Estimated by a model fitted to DFT

ML-predicted HSE06 gives the Ge_Ga substitutional defect directly beside C occupying one O site in β-Ga2O3 (space group C2/m) (remark: shallow levels aren't counted) an energy of the +5/+1 transition above the valence band top of 1.95 eV.

ML-predicted HSE06 predicts that the Fe_Hf-Te_O complex in polar orthorhombic HfO2 (remark: shallow levels aren't counted) has a ε(+4/+3) above the valence band maximum of 1.09 eV.

ML-HSE06 predicts that the first-neighbour pair formed by S at a site normally held by O and the As-on-In substitution in bixbyite In2O3 (space group Ia-3) (remark: shallow levels aren't counted) has a ε(+8/+6) − E_V of 0.29 eV.

ML-estimated HSE06 gives a Cl atom occupying an O site paired with a H interstitial in wurtzite BeO (remark: shallow levels aren't counted) a location of ε(0/-2) above the valence band edge of 9.1 eV.